# Predictions of a model fitted to DFT (not calculations)

1. Ba2In8TePb3Se16 (P-3m1), Se vacancy diffusion, ion charge: -2, path: the easiest: ML-r²SCAN on a learned potential's paths Em 1.11 eV
2. Ti2Pd3 on β-Ga2O3(-201): ML-r²SCAN with HSE06 band edges (remark: this method failed a lab check) n-type Schottky barrier -0.11 eV
3. bilayer NbCrTe4: ML-r²SCAN+rVV10 (remark: this method failed a lab check) W_sep 0.358 J/m²
4. CuZn2AlNi4 (I-42m): ML-r²SCANh (remark: without LO-TO splitting) highest Γ-point phonon frequency 327 cm^-1